Estimates only: a machine-learned model predicted what each named method would give, and no value below is a calculation or measurement. Some random noise has been added.

Modelling a complex of a single Bi atom replacing Si and O substituting for N at nearest-neighbour separation in Si3N4 with surrogate HSE06, one finds that the defect-pair binding energy (all species neutral, positive for attraction) is about 1.68 eV.
For the pairing energy (isolated neutral defects minus neutral pair, positive if bound) of a vacancy on the S sublattice directly beside the Sb-on-W substitution in WS2 (P63/mmc), surrogate HSE06 yields about 1.2 eV.
For a system consisting of the first-neighbour pair formed by the P_Te substitutional defect and the C_Mo substitutional defect in monolayer MoTe2, the surrogate HSE06 pair dissociation energy (energy needed to split the neutral pair into isolated neutral defects) is 1.1 eV.
The short answer is that the surrogate HSE06 defect-pair binding energy for a pair of adjacent defects in SiGe (F-43m) comprising the Cu interstitial and O on the Si sublattice (remark: all defects neutral) is 1.9 eV.
The relaxed work of separation (cost per unit area of detaching the film, with the impurity on the more favourable face) obtained with surrogate r2SCAN+rVV10 for Pd(111) on MoC(10-10) (tungsten carbide structure) with a sheet density of 7.3e14 S atoms per cm² trapped beneath the film (remark: this method has passed no lab check, and failed one on pairs that react) is 1.43 J/m².
Turning to the nearest-neighbour pair of Ni at a site normally held by Mo and a vacancy left by a missing Se atom in monolayer MoSe2, the surrogate HSE06 binding energy (drop in energy from two distant neutral defects to one neutral pair) amounts to 2.6 eV.
Density functional theory with surrogate r2SCAN+rVV10 puts the relaxed work of separation (impurity left on the energetically preferred surface) for an overlayer of Pd(111) on olivine-type BeAl2O4(100) with 9.7 atoms of Cl per square nanometre at the buried interface (remark: this method failed a lab check: a work of adhesion's change between two substrates) at 0.9 J/m2.
For the Pd(111)-on-HfO2(111) (baddeleyite structure) interface carrying C impurities at 4.1e14 cm⁻² (remark: this method failed a lab check: a work of adhesion's change between two substrates), surrogate r2SCAN+rVV10 gives the work of separation as 0.93 J/m².
